Values estimated by a neural network for materials that may not exist (not calculations):

ZrHf2BaRbSb3O15 (space group P1) by ML-r2SCAN => average volume per atom 14.5 Å³ per atom
Ag5Sr6 (space group Immm) by ML-r2SCAN => figure of merit ρλ along the optimal transport axis 16.9 ×10⁻¹⁶ Ω m²
Sn3RhLa (space group I4mm) by ML-r2SCAN => v_F,rms 5.96 ×10⁵ m/s
Mg11Ba (space group I4_1/amd) by ML-r2SCAN => ρλ figure of merit along the worst transport axis 35.0 ×10⁻¹⁶ Ω m²